Surrogate-model predictions for known or invented materials (not simulated directly).

[ML-DFT (r2SCAN)] Pd₃AlGa₆ [No. 166], (Al_Ga + Ga_Al) defect complex, charge: 0: energy to exchange two nearby atoms = 0.01 eV
[ML-r²SCAN+U] chromium(II) orthosilicate [No. 227], (Cr_Si + Si_Cr) defect complex, charge: 0: energy to exchange two nearby atoms = 3.31 eV